These calculated values have been blurred a little, so none is exact.

For Cl on O's site next to Cl on O's site in α-Al2O3 (R-3c), the metastable transition level below conduction band (+2/+1) expected from approximate HSE06 is 0.29 eV.
Using approximate HSE06, we find that the metastable transition level below conduction band (+1/0) for the O–Sn complex (O_i–Sn_Ga) in beta-Ga2O3 (remark: Sn_Ga–O_i(+1) is lower with its parts further apart) is 1.93 eV.
The approximate HSE06 result for the metastable transition level below conduction band (0/-1) of the Li–N complex (Li_i–N_O) in monoclinic HfO2 is about -0.08 eV.
The approximate HSE06 functional places the metastable transition level below conduction band (-2/-3) for the Nb–F complex (Nb_Hf–F_O) in monoclinic HfO2 (P2_1/c) (remark: some electrons of F_O–Nb_Hf(-3) may be the host's own) at 0.2 eV.
For the metastable transition level below conduction band (0/-1) for the Sr–Mg complex (Sr_Hf–Mg_Hf) in m-HfO2 (remark: the host may rearrange around Mg_Hf–Sr_Hf(0)), the approximate HSE06 value is about 4.30 eV.
Applied to interstitial O in alpha-Al2O3 (R-3c), approximate HSE06 gives the metastable transition level below conduction band (-1/-2) as about 4.3 eV.
Modelling C on O's site next to Ga on Si's site in alpha-quartz SiO2 (P3221) (remark: C_O–Ga_Si(+1) has rearranged away from the named sites; C_O–Ga_Si can rearrange into a lower defect) with approximate HSE06, one finds that the metastable transition level below conduction band (+2/+1) is 7.0 eV.
For the metastable transition level below conduction band (+3/+2) of N replacing O in rutile GeO2 (P4_2/mnm), approximate HSE06 yields about 3.33 eV.
Property: metastable transition level below conduction band (-1/-2); system: the O–Ge complex (O_i–Ge_Y) in cubic Y2O3 (Ia-3) (remark: Ge_Y–O_i(-1) is lower with its parts further apart); approximate HSE06 value: 1.5 eV.
We report the approximate HSE06 metastable transition level below conduction band (+2/+1) for F on N's site next to Ge on Ga's site in wurtzite GaN (P63mc) as about 1.75 eV.
The metastable transition level below conduction band (+1/0) that approximate HSE06 assigns to F on O's site next to Si on Ge's site in α-quartz GeO2 (P3121) is 1.24 eV.
Property: metastable transition level below conduction band (+1/0); system: the H–F complex (H_i–F_O) in cubic Sc2O3; approximate HSE06 value: about 4.0 eV.
Going by approximate HSE06, the metastable transition level below conduction band (+1/0) for a vacant O site in rutile GeO2 (P4_2/mnm) should be 1.1 eV.
If you need the metastable transition level below conduction band (0/-1) for the vacancy–F complex (Va_O–F_O) in ZrSiO4 (I4_1/amd), approximate HSE06 gives about 1.1 eV.
